# Values estimated by a neural network for materials that may not exist

[ML-HSE06 hybrid DFT] Zn3Se2I2 [C2/m]: estimated Eg = 2.63 eV
[ML-HSE06 hybrid DFT] RbLiGe2As2 [P3m1]: estimated Eg = 0.78 eV
[ML-GW (G0W0 from r²SCAN)] BiCd4Na2SbF16 [P-1]: estimated Eg = 6.06 eV
[ML-HSE06 hybrid DFT] Dy2W2Sn [Pna21] (remark: 4f levels left out): estimated Eg = 0.00 eV